Cr2Si2O7 (No. 2) by ML-r²SCAN+U (remark: without LO-TO splitting) → highest-frequency Γ mode without LO–TO splitting 1093 cm⁻¹
Hg2Nb2O7 (No. 227) by ML-r2SCAN meta-GGA (remark: without LO-TO splitting) → highest-frequency Γ mode without LO–TO splitting 849 cm⁻¹
RbZr2(PO4)3 (No. 167) by ML-r2SCAN meta-GGA (remark: without LO-TO splitting) → highest-frequency Γ mode without LO–TO splitting 1216 cm⁻¹
MnAu2S2 (No. 164) by ML-r2SCAN meta-GGA (remark: without LO-TO splitting) → highest-frequency Γ mode without LO–TO splitting 334 cm⁻¹
SrZnSnS4 (Ama2) by ML-r²SCAN+rVV10 (remark: without LO-TO splitting) → highest-frequency Γ mode without LO–TO splitting 386 cm⁻¹
KGeO2N3 (No. 14) by ML-r2SCAN meta-GGA (remark: without LO-TO splitting) → highest-frequency Γ mode without LO–TO splitting 1915 cm⁻¹
Rb3NiO3 (No. 14) by ML-r²SCAN+U (remark: without LO-TO splitting) → highest-frequency Γ mode without LO–TO splitting 664 cm⁻¹
V2CrFeWO10 (No. 2) by ML-r²SCAN+U (remark: without LO-TO splitting) → highest-frequency Γ mode without LO–TO splitting 883 cm⁻¹
Li4Hf5Ag6Te15 (Cmmm) by ML-r2SCAN meta-GGA (remark: without LO-TO splitting) → highest-frequency Γ mode without LO–TO splitting 262 cm⁻¹
CuSbSe (P213) by ML-r2SCAN meta-GGA (remark: without LO-TO splitting) → highest-frequency Γ mode without LO–TO splitting 189 cm⁻¹
C7H16N2O4 (P21) by ML-r2SCAN meta-GGA (remark: without LO-TO splitting) → highest-frequency Γ mode without LO–TO splitting 3351 cm⁻¹
NbZnCdHg2S6 (Pmn21) by ML-r²SCAN+rVV10 (remark: without LO-TO splitting) → highest-frequency Γ mode without LO–TO splitting 391 cm⁻¹
Ca6Cr6Si4Au7 (P4/mmm) by ML-r2SCAN meta-GGA (remark: without LO-TO splitting) → highest-frequency Γ mode without LO–TO splitting 345 cm⁻¹
PrP5 (P21/m) by ML-r2SCAN meta-GGA (remark: without LO-TO splitting) → highest-frequency Γ mode without LO–TO splitting 503 cm⁻¹
Sc3VO6 (No. 148) by ML-r²SCAN+U (remark: without LO-TO splitting) → highest-frequency Γ mode without LO–TO splitting 689 cm⁻¹
Sr3SnPb3S10 (No. 2) by ML-HSEsol (remark: without LO-TO splitting) → highest-frequency Γ mode without LO–TO splitting 350 cm⁻¹
SrGa14S23 (No. 166) by ML-r²SCAN+rVV10 (remark: without LO-TO splitting) → highest-frequency Γ mode without LO–TO splitting 415 cm⁻¹
Li3(PoO3)(OH) (P21/m) by ML-r²SCAN+rVV10 (remark: without LO-TO splitting) → highest-frequency Γ mode without LO–TO splitting 3694 cm⁻¹
Rb2LiBO3 (C2) by ML-r2SCAN meta-GGA (remark: without LO-TO splitting) → highest-frequency Γ mode without LO–TO splitting 1286 cm⁻¹
Zn3Ni2P4W2O20 (No. 2) by ML-r²SCAN+U (remark: without LO-TO splitting) → highest-frequency Γ mode without LO–TO splitting 1141 cm⁻¹
Ce6Gd10Sn4O35 (Pca21) by ML-r2SCAN meta-GGA (remark: without LO-TO splitting) → highest-frequency Γ mode without LO–TO splitting 683 cm⁻¹
Ca4AlBSb2Te5Se5 (No. 15) by ML-r²SCAN+rVV10 (remark: without LO-TO splitting) → highest-frequency Γ mode without LO–TO splitting 730 cm⁻¹
GeBr2 (Fdd2) by ML-r²SCAN+rVV10 (remark: without LO-TO splitting) → highest-frequency Γ mode without LO–TO splitting 212 cm⁻¹
ZrSb12O20 (I23) by ML-r²SCANh (remark: without LO-TO splitting) → highest-frequency Γ mode without LO–TO splitting 749 cm⁻¹